Ba6B5N (R-3c); ML-r2SCAN; ω_p: 1.49 eV
Zr4GaSb (P4/mcc); ML-r2SCAN; ω_p: 3.03 eV
Ba6Zn4Si2AgGe8 (P-4m2); ML-r2SCAN; ω_p: 3.11 eV
Sc4B2ZnAl (R-3m); ML-r2SCAN; ω_p: 3.55 eV
NbCoRu2 (Amm2); ML-r2SCAN; ω_p: 3.55 eV
MoIrPt2 (Pmm2); ML-r2SCAN; ω_p: 5.93 eV
Ga2CN (P-4m2); ML-r2SCAN, from the Fermi surface; average Drude plasma frequency: 4.89 eV
BaEuBi4Au4 (I4/mmm); ML-r2SCAN; ω_p: 3.72 eV